Surrogate-model predictions

{"formula": "C", "sg": "Fd-3m", "case": "S migration by the vacancy mechanism, diamond-cubic, on C's site, paired with a vacancy of C, charge +1", "xc": "surrogate r2SCAN", "hopping barrier for long-range diffusion [eV]": 7.74}
{"formula": "wurtzite AlN", "sg": "P63mc", "case": "one Fe atom in place of a host Al atom with Zn at a site normally held by Al as its nearest neighbour", "xc": "ML-predicted HSE06", "energy released by the reaction Fe_Al(0) + Zn_Al(0) → Fe_Al–Zn_Al(0) [eV]": 0.34}
{"formula": "silicon", "case": "interstitial Cl atom paired with Pt at a site normally held by Si at nearest-neighbour distance", "xc": "ML-estimated HSE06", "binding energy for all-neutral constituents [eV]": 1.46}
{"formula": "HfO2", "sg": "Pca21", "case": "complex of the Lu-on-Hf substitution and Lu occupying one Hf site at nearest-neighbour separation", "xc": "surrogate HSE06", "binding energy of the complex formed via Lu_Hf(+1) + Lu_Hf(+1) → Lu_Hf–Lu_Hf(+2) [eV]": 0.69}
{"formula": "zinc-blende InP", "sg": "F-43m", "case": "N on P's site next to interstitial vanadium (V, which isn't a vacancy)", "xc": "surrogate HSE06", "remark": "shallow levels aren't counted", "transition level ε(+/0) measured from the VBM [eV]": 1.19}
{"formula": "3C-SiC", "case": "Cl substituting for C as a nearest neighbour of the Sr_C substitutional defect", "xc": "ML-HSE06", "binding energy associated with Cl_C(+2) + Sr_C(-1) → Cl_C–Sr_C(+1) [eV]": 1.49}
{"formula": "beta-Si3N4", "case": "Be-on-Si substitution next to Ta on the Si sublattice", "xc": "estimated HSE06", "binding energy (Fermi level at mid-gap) [eV]": 1.63}
{"formula": "θ-Al2O3", "sg": "C2/m", "case": "one W atom in place of a host Al atom immediately neighbouring one Sn atom in place of a host Al atom", "xc": "ML-HSE06", "remark": "shallow levels aren't counted", "-1/-2 level relative to the VBM [eV]": 6.23}